Values estimated by a neural network for materials that may not exist (not calculations)

Q: What does ML-r2SCAN meta-GGA give for Al2Te2Pb4O15 (space group Pm)?
A: The average electron effective mass is 0.55 m_e.

Q: What does ML-r²SCAN+rVV10 give for Be2AlNbN4 (space group I-42m)?
A: The average electron effective mass is 0.61 m_e.

Task: estimate the ML-r²SCAN+rVV10 result for C10H20N6TaMg8S2 (space group P-1).
Answer: average electron effective mass 7.6 m_e

Q: What does ML-r²SCAN+rVV10 give for InAgCaP2 (space group C2/m)?
A: The average electron effective mass is 0.176 m_e.

Q: What does ML-r²SCAN+rVV10 give for C8H16N2NiS2 (space group C2/c)?
A: The average electron effective mass is 9.9 m_e.

Task: estimate the ML-r2SCAN meta-GGA result for Cu8CoCd7F40 (space group P21212).
Answer: average electron effective mass 10.1 m_e

Q: What does ML-r2SCAN meta-GGA give for Ra2Cd3O8 (space group C2/m)?
A: The average electron effective mass is 0.90 m_e.

Task: estimate the ML-r2SCAN meta-GGA result for TlBa2PaO6 (space group C2/m).
Answer: average electron effective mass 1.19 m_e

Q: What does ML-r²SCAN+U give for Sn3OF5 (space group Cm)?
A: The average electron effective mass is 1.26 m_e.

Task: estimate the ML-r²SCAN+U result for V2CrGaO6 (space group R3).
Answer: average electron effective mass 7.1 m_e

Q: What does ML-r²SCAN+U give for CoAlTeO6 (space group C2/c)?
A: The average electron effective mass is 7.4 m_e.

Q: What does ML-r²SCAN+rVV10 give for C12H24N3O12Tb (space group P1)?
A: The average electron effective mass is 11.0 m_e.

Q: What does ML-r2SCAN meta-GGA give for MnGa2S4 (space group Pnma)?
A: The average electron effective mass is 0.88 m_e.

Q: What does ML-r2SCAN meta-GGA give for Na3SrOsN3 (space group R-3)?
A: The average electron effective mass is 3.2 m_e.

Q: What does ML-r²SCAN+rVV10 give for CdIn4As2P2S (space group P-1)?
A: The average electron effective mass is 0.071 m_e.

Q: What does ML-r²SCAN+rVV10 give for Bi2LaBaS6 (space group P-1)?
A: The average electron effective mass is 0.59 m_e.